# Surrogate-model predictions (not simulated directly)

- titanium manganese thallium oxide (Ti2MnTlO8) (Pbcn), calculated at 300 K: ML-r2SCAN+U phononic part of the thermal conductivity 2.35 W/(m·K)
- Fe6O2N (Pnnm): ML-r²SCAN 700–1350 nm absorption cross section per volume of a sphere in water in the small-particle limit 5.41 μm²/μm³
- magnesium ruthenium oxide (MgRu2O5) (P-6m2): ML-r²SCAN mass density 5.81 g/cm³
- Pb22H36N2O8Te2 (P-1): ML-r2SCAN with spin–orbit coupling r²SCAN bandgap including SOC 1.30 eV
- La3Pt7Pd2 (R-3m): ML-r²SCAN product of electrical resistivity ρ and carrier mean free path λ 19.2 ×10⁻¹⁶ Ω m²
- intermetallic Ba2InRu3Sn4 (P-4m2): ML-r²SCAN average sound velocity 1.96 km/s
- I222 Ag2BaSnS4(001)/I41/amd ScVO4(100) stack: ML-r2SCAN+rVV10 with HSE06 band edges CBM of Ag2BaSnS4 relative to ScVO4 0.59 eV
- CaMg14ZnO16 (P4/mmm): ML-r2SCAN+U E_ZPE 70.8 meV atom⁻¹
- YAlCr2Te6 (R3): ML-r²SCAN m_h* (ab plane) 0.75 m0
- CaSi4O9 (C2): ML-r²SCAN maximum longitudinal piezoelectric coefficient e_33* 0.69 C m⁻²
- Al2(SeO3)3 (P-1): ML-r2SCAN with spin–orbit coupling valence-band spin-splitting strength α_v 0.0000 eV Å
- Ca3Zr6SbP6Se9 (C2/m): ML-r²SCAN formation energy with SOC -1.48 eV/atom
- intermetallic Ru4Zn2Cu3 (C2/m): ML-r²SCAN imaginary part of the interband dielectric function at 5 eV 6.84
- rubidium bismuth zinc fluoride (RbBiZnF6) (P-1): ML-r2SCAN shifted to the HSE06 gap index of refraction for c-polarized light (589 nm) 1.59
- SrBi2CO6 (R3): ML-HSE06 birefringence Δn 0.144
- Cr2AgBr2Cl5 (Imma), calculated at 300 K: ML-r2SCAN+U κ-weighted median phonon speed 1.65 km/s
- BaB4Ta2O12 (I4/m): ML-HSE06 estimated direct band gap 5.44 eV
- BeB6C (C2/m): ML-r²SCAN sound velocity v_T (shear mode) 6.56 km/s
- Sb2TeSe2 (P21/c), neutral Se vacancy: ML-r2SCAN+rVV10 total magnetic moment difference (cell with one vacancy minus perfect cell) 0.003 μ_B
- MgHgTe2 (P-4m2): ML-r2SCAN+rVV10 C11 62 GPa
- Sm2AsS (I-43m): ML-r²SCAN imaginary part of the interband dielectric function at 1.25 eV 0.97
- CaSiAuZn (Amm2): ML-r²SCAN electronic DOS at the Fermi energy 0.304 per eV per atom
- strontium bismuth iridium selenide (Sr2BiIrSe6) (P21/c): ML-r²SCAN largest sphere-integrated spin magnetic moment 0.42 μ_B
- Zn4S (P-421c): ML-r²SCAN bulk modulus 75 GPa
- CaNi2(AsO4)2 (R-3): ML-r2SCAN+U m_e* in the ab plane 0.42 m0
- C13H8CoF3N2O3Te2 (P-1): ML-HSE06 estimated direct band gap 2.64 eV
- Ga2HgPb2Au2Cl14 (R3): ML-r²SCAN r2SCAN gap without SOC 2.39 eV
- YNbIr2 (P4/mmm): ML-r²SCAN lowest free-carrier plasma energy 4.28 eV
- SnSc2Se4 (R3m): ML-r2SCAN+rVV10 largest phonon band gap 5 cm^-1
- chromium manganese gallium nitride (Cr2MnGaN) (Pmm2): ML-r²SCAN bulk modulus 111 GPa
- intermetallic MoMn2Ir (I-4m2): ML-r²SCAN reflectivity at 550 nm 59.1 %
- In7Nb5 (Pmm2): ML-r²SCAN reflectivity at 450 nm 53.3 %